{"formula": "AsHfNi(111) surface", "sg": "F4̄3m, cubic", "xc": "ML-RPBE", "NH₂ adsorption energy (RPBE) [eV]": -0.87}
{"formula": "FeGe₂Rh₄(0001) surface", "sg": "R3̄m, rhombohedral", "xc": "ML-DFT (r2SCAN)", "H adsorption energy (r2SCAN) [eV]": 0.08}
{"formula": "Cu₃Ru₅(100) surface", "sg": "Pmm2, orthorhombic", "xc": "ML-RPBE", "DFT (RPBE) adsorption energy for C* [eV]": 1.90}
{"formula": "Mg6SnO8", "sg": "Fm-3m", "case": "(100) surface", "xc": "ML-DFT (r2SCAN)", "H₂O adsorption energy (r2SCAN) [eV]": -1.16}
{"formula": "BeZn15", "sg": "P-6m2", "case": "(11-21) surface", "xc": "ML-DFT (r2SCAN)", "F adsorption energy (r2SCAN) [eV]": -1.37}
{"formula": "Dy₆S₄Tl(132) surface", "sg": "C2/m, monoclinic", "xc": "ML-RPBE", "DFT (RPBE) adsorption energy for N* [eV]": -2.37}
{"formula": "NiRu₄Ti₅(106) surface", "sg": "P4/mmm, tetragonal", "xc": "ML-DFT (r2SCAN)", "F adsorption energy (r2SCAN) [eV]": -2.43}
{"formula": "CrSe₂Sn(0001) surface", "sg": "R3̄m, rhombohedral", "xc": "ML-DFT (r2SCAN)", "H adsorption energy (r2SCAN) [eV]": 0.29}